Estimates, from a fitted model

# ML-estimated direct gap [eV]
Pna21 LiInS0.8O1.2 3.5
Hg₀.₉₃Cu₀.₀₇O 1.6
Cu₄VSe₄ 1.2
Ba₃Mn₂O₇ 2.4
Ga₁.₃₅Al₀.₆₅O₃ 6.0
Cs₃PrBr₆ 5.5
Mo₀.₈₈La₀.₁₂S₂ 1.1
LiBr₀.₇Cl₀.₃ 7.1
Tl₃TaSe₄ (No. 217) 2.2
La₀.₈₄Bi₁.₁₆S₃ 1.5
LiS 2.9
Fe₀.₁V₁.₉O₃ (No. 167) 1.1
Cs₂PdTe₂ 1.8
TmCdCuSe3 2.0
Sr₄Zn₂GaP₅ 1.3
Rb₂AgBiBr₂.₀₆I₃.₉₄ 2.2
La1.61Bi0.39S3 1.9
GeO 3.2
K₂GeO₃ 5.4
Na₂PdN₂ 1.8
Cs2P9IN18 5.1
La₁.₂₄In₀.₇₆Se₃ 1.6
ordered Al₀.₇₅In₀.₂₅As 2.3
EuSe₃ 0.9
Sn₀.₉Al₀.₁O (No. 62) 2.3
Cs₂AgBiBr₅I 2.5
Li₄YNb₈P₃O₃₁ 4.2
In₀.₀₇Sn₀.₉₃S 1.3
V₀.₁Ge₀.₅N₀.₉O₁.₅ 3.9
SiS₀.₄₁Te₀.₅₉ (No. 62) 1.3
Ge₀.₅₈Tl₀.₄₂O 2.9
Tl₂SI₆ 1.7